Cs7LaHgTe6S6 in Cm / ML-r2SCAN+rVV10 / distance to the next conduction band: 0.46 eV
FrSnH in P2_1/m / ML-r2SCAN+rVV10 / distance to the next conduction band: 0.81 eV
Mg4B14Te3Se6 in P-43m / ML-r2SCAN+rVV10 / distance to the next conduction band: 0.24 eV
C20H39N5O7 in P1 / ML-r2SCAN+rVV10 / distance to the next conduction band: 0.21 eV
Rb3H2I in P-3m1 / ML-r2SCAN+rVV10 / distance to the next conduction band: 0.85 eV
ZnCu3Hg3Te3I5 in P1 / ML-r2SCAN+rVV10 / distance to the next conduction band: 0.72 eV
KLuC4O8 in Cmcm / ML-r2SCAN meta-GGA / distance to the next conduction band: 0.02 eV
CaLa2TiN4 in Cmcm / ML-r2SCAN meta-GGA / distance to the next conduction band: 0.41 eV
AuVO4 in Cc / ML-r2SCAN+rVV10 / distance to the next conduction band: 0.35 eV
TaSbP8I4O8 in P2_1/c / ML-r2SCAN+rVV10 / distance to the next conduction band: 0.00 eV
NaCu2PO4 in I-42m / ML-r2SCAN meta-GGA / distance to the next conduction band: 3.49 eV
Y2Ge2O5S2 in Pmn21 / ML-r2SCAN meta-GGA / distance to the next conduction band: 0.23 eV
Na2SrBe2F8 in R-3m / ML-r2SCAN meta-GGA / distance to the next conduction band: 2.40 eV
K5TlCu2HgF16 in P-1 / ML-r2SCAN meta-GGA / distance to the next conduction band: 0.17 eV
YPoBr in Pmmn / ML-r2SCAN+rVV10 / distance to the next conduction band: 0.09 eV
Pt2MgF8 in P21/c / ML-r2SCAN meta-GGA / distance to the next conduction band: 0.01 eV
Cs2ZnTe2 in Ibam / ML-r2SCAN+rVV10 / distance to the next conduction band: 0.16 eV
Rb2Na4Ti3Se9 in R3 / ML-r2SCAN meta-GGA / distance to the next conduction band: 0.02 eV
Sn7PtSe16 in P4mm / ML-r2SCAN+rVV10 / distance to the next conduction band: 0.09 eV
BaCuLuTeSe2 in P-1 / ML-r2SCAN+rVV10 / distance to the next conduction band: 0.60 eV
Na3Tl2I5 in C2/m / ML-r2SCAN+rVV10 / distance to the next conduction band: 0.54 eV
MgTa2O3(PO4)2 in C2/c / ML-r2SCAN meta-GGA / distance to the next conduction band: 0.05 eV
SnF4 in I4_1/a / ML-r2SCAN meta-GGA / distance to the next conduction band: 2.82 eV
LiPaCS in R-3m / ML-r2SCAN meta-GGA / distance to the next conduction band: 0.74 eV